Task: estimate the ML-r2SCAN+rVV10 result for the CoNiS4 homobilayer (remark: this method failed a lab check).
Answer: ideal work of separation 0.79 J m⁻²

Task: estimate the ML-r2SCAN+rVV10 result for the SnSeS homobilayer (remark: this method failed a lab check).
Answer: ideal work of separation 0.25 J m⁻²